Properties predicted by machine learning for real and hypothetical materials.

ML-r²SCAN with HSE06's shift gives a-(Ta2O5)0.324(TiO2)0.529(Al2O3)0.147 (remark: a learned potential made the glass; this method failed a lab check) an estimated Tauc band gap of 4.3 eV.
ML-r²SCAN with HSE06's shift predicts that a-(Al2O3)0.25(MgO)0.312(GeO2)0.237(TiO2)0.2 (remark: a learned potential made the glass; this method failed a lab check) has an estimated Tauc band gap of 4.6 eV.
ML-r²SCAN with HSE06's shift gives amorphous Si51B49 oxynitride with 45% N (remark: a learned potential made the glass; this method failed a lab check) an estimated Tauc band gap of 5.1 eV.
ML-r²SCAN with HSE06's shift gives a-ZrO2–TeO2–HfO2 (45 mol% ZrO2, 39 mol% TeO2, 16 mol% HfO2) (remark: a learned potential made the glass; this method failed a lab check) an estimated Tauc band gap of 4.0 eV.
ML-r²SCAN with HSE06's shift gives amorphous Ge54Sb15Ba25P6 (remark: a learned potential made the glass; this method failed a lab check) an estimated Tauc band gap of 1.0 eV.
ML-r²SCAN with HSE06's shift predicts that amorphous Hf35Zr33Nb32 oxide (remark: a learned potential made the glass; this method failed a lab check) has an estimated Tauc band gap of 4.4 eV.
ML-r²SCAN with HSE06's shift gives a-Si0.89Zr0.11O0.3N1.13 (remark: a learned potential made the glass; this method failed a lab check) an estimated Tauc band gap of 3.6 eV.
ML-r²SCAN with HSE06's shift gives a-Zn28Ge36As36 (at.%) (remark: a learned potential made the glass; this method failed a lab check) an estimated Tauc band gap of 0.7 eV.
ML-r²SCAN with HSE06's shift predicts that a-(Ta2O5)0.331(SiO2)0.496(La2O3)0.173 (remark: a learned potential made the glass; this method failed a lab check) has an estimated Tauc band gap of 5.1 eV.
ML-r²SCAN with HSE06's shift predicts that amorphous Si62Ba27Ta11 oxynitride with 14% N (remark: a learned potential made the glass; this method failed a lab check) has an estimated Tauc band gap of 4.8 eV.
ML-r²SCAN with HSE06's shift predicts that a-(HfO2)0.567(SiO2)0.364(La2O3)0.07 (remark: a learned potential made the glass; this method failed a lab check) has an estimated Tauc band gap of 5.9 eV.
ML-r²SCAN with HSE06's shift gives a-Pb7Si11Te82 (at.%) (remark: a learned potential made the glass; this method failed a lab check) an estimated Tauc band gap of 0.6 eV.
ML-r²SCAN with HSE06's shift predicts that a-In21Sb43S36 (at.%) (remark: a learned potential made the glass; this method failed a lab check) has an estimated Tauc band gap of 0.4 eV.
ML-r²SCAN with HSE06's shift gives amorphous Si53Y41B6 oxide (remark: a learned potential made the glass; this method failed a lab check) an estimated Tauc band gap of 6.4 eV.
ML-r²SCAN with HSE06's shift predicts that a-Si42Te46S12 (at.%) (remark: a learned potential made the glass; this method failed a lab check) has an estimated Tauc band gap of 1.4 eV.
ML-r²SCAN with HSE06's shift predicts that a-(Al2O3)0.393(P2O5)0.246(HfO2)0.361 (remark: a learned potential made the glass; this method failed a lab check) has an estimated Tauc band gap of 6.3 eV.
ML-r²SCAN with HSE06's shift predicts that amorphous Hf89Sr6Y5 oxynitride with 47% N (remark: a learned potential made the glass; this method failed a lab check) has an estimated Tauc band gap of 3.3 eV.
ML-r²SCAN with HSE06's shift gives amorphous Al0.71Hf0.29O1.077N0.378 (remark: a learned potential made the glass; this method failed a lab check) an estimated Tauc band gap of 4.4 eV.
ML-r²SCAN with HSE06's shift gives a-WO3–La2O3 (87 mol% WO3, 13 mol% La2O3) (remark: a learned potential made the glass; this method failed a lab check) an estimated Tauc band gap of 4.3 eV.
ML-r²SCAN with HSE06's shift predicts that a-(TeO2)0.765(Nb2O5)0.176(ZrO2)0.059 (remark: a learned potential made the glass; this method failed a lab check) has an estimated Tauc band gap of 3.6 eV.
ML-r²SCAN with HSE06's shift predicts that amorphous Al70Hf26Zr4 oxide (remark: a learned potential made the glass; this method failed a lab check) has an estimated Tauc band gap of 5.8 eV.
ML-r²SCAN with HSE06's shift gives a-(Y2O3)0.333(Al2O3)0.267(ZrO2)0.333(B2O3)0.067 (remark: a learned potential made the glass; this method failed a lab check) an estimated Tauc band gap of 5.5 eV.
ML-r²SCAN with HSE06's shift gives a-Si0.51Ca0.3Al0.19O0.67N0.62 (remark: a learned potential made the glass; this method failed a lab check) an estimated Tauc band gap of 4.9 eV.
ML-r²SCAN with HSE06's shift gives a-(SiO2)0.682(Al2O3)0.117(CaO)0.201 (remark: a learned potential made the glass; this method failed a lab check) an estimated Tauc band gap of 6.8 eV.
ML-r²SCAN with HSE06's shift predicts that amorphous Ga38Ge24S38 (remark: a learned potential made the glass; this method failed a lab check) has an estimated Tauc band gap of 1.1 eV.
ML-r²SCAN with HSE06's shift gives a-W0.92Ba0.08O1.76N0.72 (remark: a learned potential made the glass; this method failed a lab check) an estimated Tauc band gap of 3.3 eV.
ML-r²SCAN with HSE06's shift gives a-(HfO2)0.447(La2O3)0.184(Al2O3)0.132(ZrO2)0.237 (remark: a learned potential made the glass; this method failed a lab check) an estimated Tauc band gap of 5.5 eV.
ML-r²SCAN with HSE06's shift gives amorphous Hf27Nb42Se31 (remark: a learned potential made the glass; this method failed a lab check) an estimated Tauc band gap of 2.7 eV.
ML-r²SCAN with HSE06's shift gives amorphous Hf61H34Al5 oxynitride with 53% N (remark: a learned potential made the glass; this method failed a lab check) an estimated Tauc band gap of 3.4 eV.
ML-r²SCAN with HSE06's shift gives a-Ge51Te49 (at.%) (remark: a learned potential made the glass; this method failed a lab check) an estimated Tauc band gap of 0.3 eV.
ML-r²SCAN with HSE06's shift gives Al0.59Si0.21Sr0.2O1.5 glass (remark: a learned potential made the glass; this method failed a lab check) an estimated Tauc band gap of 5.8 eV.
ML-r²SCAN with HSE06's shift gives a-SiO2–K2O (89.5 mol% SiO2, 10.5 mol% K2O) (remark: a learned potential made the glass; this method failed a lab check) an estimated Tauc band gap of 6.7 eV.